A fitted model's guesses.

[ML-r2SCAN+rVV10] amorphous Ti52Bi48 oxide (remark: a learned potential made the glass): density = 6.65 g/cm³
[ML-r2SCAN+rVV10] Zr0.5Mg0.5OxNy glass (N/(N+O) = 0.32) (remark: a learned potential made the glass): density = 4.45 g/cm³
[ML-r2SCAN+rVV10] Nb0.73Al0.27O2.23 glass (remark: a learned potential made the glass): density = 4.04 g/cm³
[ML-r2SCAN+rVV10] As44Sb21Se5Te30 glass (remark: a learned potential made the glass): density = 5.48 g/cm³
[ML-r2SCAN+rVV10] Hf0.84Ti0.09Y0.07O1.965 glass (remark: a learned potential made the glass): density = 8.78 g/cm³
[ML-r2SCAN+rVV10] Ag18Ge11S24Se47 glass (remark: a learned potential made the glass): density = 4.79 g/cm³
[ML-r2SCAN+rVV10] B0.83Ge0.14Al0.03OxNy glass (N/(N+O) = 0.9) (remark: a learned potential made the glass): density = 2.70 g/cm³
[ML-r2SCAN] amorphous N50B12P17Fe21 (remark: a learned potential made the glass): density = 4.00 g/cm³
[ML-r2SCAN+rVV10] amorphous Si62Al23P15 oxide (remark: a learned potential made the glass): density = 2.31 g/cm³
[ML-r2SCAN+rVV10] In0.57Mg0.28Te0.15O1.435 glass (remark: a learned potential made the glass): density = 5.87 g/cm³
[ML-r2SCAN+rVV10] amorphous S51Te49 oxide (remark: a learned potential made the glass): density = 4.39 g/cm³
[ML-r2SCAN+rVV10] Zn0.42Mg0.27Hf0.26In0.05O1.285 glass (remark: a learned potential made the glass): density = 6.36 g/cm³
[ML-r2SCAN+rVV10] La0.47Sn0.28Ga0.25O1.64 glass (remark: a learned potential made the glass): density = 6.11 g/cm³
[ML-r2SCAN+rVV10] amorphous Zr41Hf27Al20Si12 oxynitride with 28% N (remark: a learned potential made the glass): density = 6.11 g/cm³
[ML-r2SCAN+rVV10] Bi0.86Ge0.14O1.57 glass (remark: a learned potential made the glass): density = 7.97 g/cm³
[ML-r2SCAN+rVV10] Ge47Se32Te21 glass (remark: a learned potential made the glass): density = 5.06 g/cm³
[ML-r2SCAN+rVV10] amorphous Sb26Te39Si7S28 (remark: a learned potential made the glass): density = 4.76 g/cm³
[ML-r2SCAN+rVV10] amorphous Sb oxynitride with 60% N (remark: a learned potential made the glass): density = 5.55 g/cm³
[ML-r2SCAN+rVV10] B0.67W0.21Zr0.12O1.875 glass (remark: a learned potential made the glass): density = 3.55 g/cm³
[ML-r2SCAN+rVV10] Sn0.8Zn0.09Hf0.07Ga0.04O1.89 glass (remark: a learned potential made the glass): density = 6.70 g/cm³
[ML-r2SCAN+rVV10] amorphous Te69Bi31 oxide (remark: a learned potential made the glass): density = 6.52 g/cm³
[ML-r2SCAN+rVV10] Si0.55Zr0.34Al0.11O1.945 glass (remark: a learned potential made the glass): density = 3.32 g/cm³
[ML-r2SCAN+rVV10] amorphous In48Ga38Zn14 oxide (remark: a learned potential made the glass): density = 6.15 g/cm³
[ML-r2SCAN+rVV10] S51Se3Si46 glass (remark: a learned potential made the glass): density = 2.05 g/cm³